Machine-learning estimates, not calculations

{"compound": "Mg2PN3(100) covered by RuO2(101)", "method": "ML-r2SCAN+rVV10", "remark": "this method failed a lab check: work of separation", "ideal work of separation (W_sep) [J m⁻²]": 2.47}
{"compound": "BaMoO3(100) covered by TiAl3(112)", "method": "ML-r2SCAN+rVV10", "ideal work of separation (W_sep) [J m⁻²]": 2.15}
{"compound": "Sc2O2S(0001) covered by LaMg2(110)", "method": "ML-r2SCAN+rVV10", "remark": "this method failed a lab check: work of separation", "ideal work of separation (W_sep) [J m⁻²]": 1.07}
{"compound": "KTaO3(110) covered by MgAs4(100)", "method": "ML-r2SCAN+rVV10", "ideal work of separation (W_sep) [J m⁻²]": 0.76}
{"compound": "WSe2(0001) covered by RuO2(101)", "method": "ML-r2SCAN+rVV10", "remark": "this method failed a lab check: work of separation", "ideal work of separation (W_sep) [J m⁻²]": 0.45}
{"compound": "Pmc21 InGaN2(010) [wurtzite (10-10)] on P-3m1 ZrS2(0001)", "method": "ML-r2SCAN+rVV10", "ideal work of separation (W_sep) [J m⁻²]": 0.59}
{"compound": "B2O3(01−11) with a Nb(110) overlayer", "method": "ML-r2SCAN+rVV10", "remark": "this method failed a lab check: a work of adhesion's change between two substrates", "separation work [J m⁻²]": 0.98}
{"compound": "TiAl-ended Ti3AlN(001) with a Li(110) overlayer", "method": "ML-r2SCAN+rVV10", "remark": "this method has passed no lab check, and failed one on pairs that react", "separation work [J m⁻²]": 1.7}
{"compound": "Mo-ended MoB2(0001) with a Ga(010) overlayer", "method": "ML-r2SCAN+rVV10", "remark": "this method has passed no lab check, and failed one on pairs that react", "separation work [J m⁻²]": 3.82}
{"compound": "RuTe2(100) covered by Sc3InN(110)", "method": "ML-r2SCAN+rVV10", "remark": "this method failed a lab check: work of separation", "ideal work of separation (W_sep) [J m⁻²]": 2.38}
{"compound": "BaSnO3(110) covered by Xe(110)", "method": "ML-r2SCAN+rVV10", "ideal work of separation (W_sep) [J m⁻²]": 0.23}
{"compound": "AlF3(0001) covered by LaZn5(0001)", "method": "ML-r2SCAN+rVV10", "remark": "this method failed a lab check: work of separation", "ideal work of separation (W_sep) [J m⁻²]": 0.92}
{"compound": "Pbcn W2C(101) on Fd-3m ZnAl2S4(111)", "method": "ML-r2SCAN+rVV10", "remark": "this method failed a lab check: work of separation", "ideal work of separation (W_sep) [J m⁻²]": 2.38}
{"compound": "ZnGeP2(110) covered by PtIn2(110)", "method": "ML-r2SCAN+rVV10", "remark": "this method failed a lab check: work of separation", "ideal work of separation (W_sep) [J m⁻²]": 1.38}
{"compound": "AgGaTe2(101) covered by NbAs2(001)", "method": "ML-r2SCAN+rVV10", "remark": "this method failed a lab check: work of separation", "ideal work of separation (W_sep) [J m⁻²]": 1.46}
{"compound": "Ba3P14(010) covered by MgI2(01-11)", "method": "ML-r2SCAN+rVV10", "ideal work of separation (W_sep) [J m⁻²]": 0.32}
{"compound": "Cu2ZnGeTe4(001) covered by TiC(100)", "method": "ML-r2SCAN+rVV10", "remark": "this method failed a lab check: work of separation", "ideal work of separation (W_sep) [J m⁻²]": 1.16}
{"compound": "rhombohedral MoS2(0001) covered by CaIr2P2(0001)", "method": "ML-r2SCAN+rVV10", "ideal work of separation (W_sep) [J m⁻²]": 0.67}
{"compound": "Zr-ended SrZrO3(010) with a Nb(110) overlayer", "method": "ML-r2SCAN+rVV10", "remark": "this method failed a lab check: a work of adhesion's change between two substrates", "separation work [J m⁻²]": 1.83}
{"compound": "In2S3(001) covered by SiO2(001) [P4_12_12]", "method": "ML-r2SCAN+rVV10", "ideal work of separation (W_sep) [J m⁻²]": 1.01}
{"compound": "MgF2(101) covered by tetragonal PbTiO3(100)", "method": "ML-r2SCAN+rVV10", "ideal work of separation (W_sep) [J m⁻²]": 0.85}
{"compound": "CaAgAs(10-10) covered by PtSn(10-10)", "method": "ML-r2SCAN+rVV10", "remark": "this method failed a lab check: work of separation", "ideal work of separation (W_sep) [J m⁻²]": 1.46}
{"compound": "Mn3Ga(001) covered by CoGe2(111)", "method": "ML-r2SCAN+rVV10", "ideal work of separation (W_sep) [J m⁻²]": 3.36}
{"compound": "β-gallia-type Al2O3(100) with a NiAl(110) overlayer", "method": "ML-r2SCAN+rVV10", "remark": "this method failed a lab check: a work of adhesion's change between two substrates", "separation work [J m⁻²]": 0.55}
{"compound": "Nb3Sn(111) covered by YCo5(0001)", "method": "ML-r2SCAN+rVV10", "ideal work of separation (W_sep) [J m⁻²]": 4.06}
{"compound": "LaOF(101) covered by TiW(110) [bcc (110)]", "method": "ML-r2SCAN+rVV10", "remark": "this method failed a lab check: work of separation", "ideal work of separation (W_sep) [J m⁻²]": 1.41}
{"compound": "FeNi3(100) covered by Cu(100)", "method": "ML-r2SCAN+rVV10", "ideal work of separation (W_sep) [J m⁻²]": 4.72}
{"compound": "tetragonal YSi2(103) covered by ScRh3(100)", "method": "ML-r2SCAN+rVV10", "ideal work of separation (W_sep) [J m⁻²]": 5.33}
{"compound": "BaMoO3(110) covered by SrPd2(110)", "method": "ML-r2SCAN+rVV10", "ideal work of separation (W_sep) [J m⁻²]": 1.6}
{"compound": "P63/mmc Pt2B(10-10) on Pm-3m ScAl3(111)", "method": "ML-r2SCAN+rVV10", "ideal work of separation (W_sep) [J m⁻²]": 3.61}
{"compound": "baddeleyite-type HfO2(001) with a Mg(0001) overlayer", "method": "ML-r2SCAN+rVV10", "remark": "this method failed a lab check: a work of adhesion's change between two substrates", "separation work [J m⁻²]": 1.12}
{"compound": "LaCuOSe(102) covered by LiAlGe(110)", "method": "ML-r2SCAN+rVV10", "ideal work of separation (W_sep) [J m⁻²]": 1.01}